Q: What does ML-HSE06 give for the (021) surface of PdMoO4 (space group C2/c) (from the bulk band edges)?
A: The ionization energy is 7.64 eV.

Q: What does ML-r2SCAN give for the (0001) Hf2CrMg3 surface (space group P63/mmc)?
A: The γ_surf is 1.32 J m⁻².

Q: What does ML-r2SCAN with HSE06's shift give for amorphous Zr13As10Se77 (remark: a learned potential made the glass; this method failed a lab check)?
A: The estimated Tauc bandgap Eg is 1.49 eV.

Q: What does ML-r2SCAN with HSE06's shift give for melt-quenched amorphous Si–W–B–O–N (16.5 at.% Si, 10.8 at.% W, 4.4 at.% B, 60.8 at.% O and 7.5 at.% N) (remark: a learned potential made the glass; this method failed a lab check)?
A: The estimated Tauc bandgap Eg is 4.03 eV.

Q: What does ML-r2SCAN give for La3Ni2Ga2 (space group Pbcm)?
A: The bulk modulus B is 64 GPa.

Q: What does ML-r2SCAN give for a neutral O vacancy in ScAlO3 (space group Cmcm) (O-rich)?
A: The defect formation energy is 6.53 eV.

Q: What does ML-HSE06 on a learned potential's paths give for Se migration by the interstitial mechanism in KSc(SeO4)2 (space group C2/m) (charge: 1, path: the easiest)?
A: The activation barrier for hopping is 0.76 eV.

Task: estimate the ML-r2SCAN result for ScVPd6 (space group P4/mmm).
Answer: bulk modulus B 172 GPa

Task: estimate the ML-r2SCAN result for Zn3AgTe4IrRu (space group P2/m).
Answer: plasma energy 1.86 eV

Task: estimate the ML-HSE06 result for CaYZn4 (space group Immm).
Answer: estimated band gap 0.00 eV

Q: What does ML-r2SCAN+U give for the (001) surface of K2Lu6InO10 (space group I-42m)?
A: The γ_surf is 0.26 J m⁻².

Q: What does ML-r2SCAN give for Au2Cu2In (space group I4/mcm)?
A: The plasma energy is 7.28 eV.